Machine-learning estimates, not calculations

At the surrogate r2SCAN+rVV10 level, HfN (100) deposited on Te2SO7 (010) (remark: this method failed a lab check: work of separation) shows a work of separation of 1.46 J/m². According to surrogate r2SCAN+rVV10, the interface between Ir (111) and polar orthorhombic hafnia-type ZrO2 (100) (remark: this method failed a lab check: a work of adhesion's change between two substrates) has a work of separation of 1.42 J/m². At the surrogate r2SCAN+rVV10 level, P6/mmm TiB2(0001) on I4/mmm SrO2(001) (remark: this method failed a lab check: work of separation) shows a work of separation of 7.88 J/m². At the surrogate r2SCAN+rVV10 level, SrSnO3 (010) deposited on CdGeAs2 (100) shows a work of separation of 1.23 J/m². According to surrogate r2SCAN+rVV10, Ta2N (10-10) deposited on hexagonal MoS2 (0001) (remark: this method failed a lab check: work of separation) has a work of separation of 1.37 J/m². At the surrogate r2SCAN+rVV10 level, the interface between Cu (111) and Ti5Si3 (10−10) (remark: this method has passed no lab check, and failed one on pairs that react) shows a work of separation of 3.39 J/m². According to surrogate r2SCAN+rVV10, Ni3B (010) deposited on TaNi2 (001) has a work of separation of 4.83 J/m². At the surrogate r2SCAN+rVV10 level, Fm-3m ThGe(100) on R-3m NaTlO2(10-14) (remark: this method failed a lab check: work of separation) shows a work of separation of 2.25 J/m². At the surrogate r2SCAN+rVV10 level, P4mm PbTiO3(100) on Fddd Ag2SO4(011) shows a work of separation of 1.12 J/m². According to surrogate r2SCAN+rVV10, the interface between CoAl (110) and AlPO4 (10−12) (remark: this method failed a lab check: a work of adhesion's change between two substrates) has a work of separation of 0.78 J/m². At the surrogate r2SCAN+rVV10 level, P-3m1 Sb2Te(0001) on Pm-3m SrTl(111) shows a work of separation of 0.97 J/m². According to surrogate r2SCAN+rVV10, Zr3Te (110) deposited on CaGeN2 (001) (remark: this method failed a lab check: work of separation) has a work of separation of 4.03 J/m². According to surrogate r2SCAN+rVV10, Im-3m Mo(110) on Pm-3m LaCd(110) has a work of separation of 2.87 J/m². At the surrogate r2SCAN+rVV10 level, SrMg2N2 (10-11) deposited on ScTaO4 (110) shows a work of separation of 1.3 J/m². According to surrogate r2SCAN+rVV10, P21/m HfTe3(001) on P63/mmc PtSb(10-10) has a work of separation of 0.39 J/m². According to surrogate r2SCAN+rVV10, CrB4 (101) deposited on Pd3Te2 (010) has a work of separation of 2.38 J/m². According to surrogate r2SCAN+rVV10, Ru4Si3 (001) deposited on Ag3Sn (100) has a work of separation of 2.43 J/m². According to surrogate r2SCAN+rVV10, Hf (10-11) deposited on Tm2O2S (0001) (remark: this method failed a lab check: work of separation) has a work of separation of 2.83 J/m². According to surrogate r2SCAN+rVV10, HfTe5 (010) deposited on BaCu2S2 (101) (remark: this method failed a lab check: work of separation) has a work of separation of 0.67 J/m². At the surrogate r2SCAN+rVV10 level, Ir2P (100) deposited on KDyS2 (10-11) (remark: this method failed a lab check: work of separation) shows a work of separation of 1.4 J/m². At the surrogate r2SCAN+rVV10 level, NbRh3 (110) deposited on AlAs (100) (remark: this method failed a lab check: work of separation) shows a work of separation of 3.51 J/m². According to surrogate r2SCAN+rVV10, Ia-3 In2O3(110) on P2/c ZnWO4(110) has a work of separation of 1.59 J/m². At the surrogate r2SCAN+rVV10 level, Be (0001) deposited on YCu5 (0001) shows a work of separation of 3.38 J/m². According to surrogate r2SCAN+rVV10, W2C (111) deposited on Ca2ZnN2 (110) (remark: this method failed a lab check: work of separation) has a work of separation of 2.77 J/m². According to surrogate r2SCAN+rVV10, InTe (111) deposited on LaMg3 (110) has a work of separation of 1.51 J/m². At the surrogate r2SCAN+rVV10 level, Fm-3m Rh(110) on Fm-3m LuS(100) shows a work of separation of 3.56 J/m². At the surrogate r2SCAN+rVV10 level, the interface between Pt (001) and N-terminated ε-TaN-type TaN (11−21) (remark: this method has passed no lab check, and failed one on pairs that react) shows a work of separation of 3.55 J/m². According to surrogate r2SCAN+rVV10, Mn2Au (110) deposited on Ca3SnO (110) (remark: this method failed a lab check: work of separation) has a work of separation of 1.04 J/m². At the surrogate r2SCAN+rVV10 level, P63/mmc Os(10-11) on Pmn21 Ag3PSe4(010) (remark: this method failed a lab check: work of separation) shows a work of separation of 2.41 J/m². At the surrogate r2SCAN+rVV10 level, P-62m Pd2Si(10-10) on Pnma SrV2O6(100) (remark: this method failed a lab check: work of separation) shows a work of separation of 0.94 J/m². According to surrogate r2SCAN+rVV10, YAg (111) deposited on TiRe (111) has a work of separation of 3.52 J/m². At the surrogate r2SCAN+rVV10 level, R-3c Zr3O(11-23) on Fm-3m TiC(100) shows a work of separation of 3.78 J/m².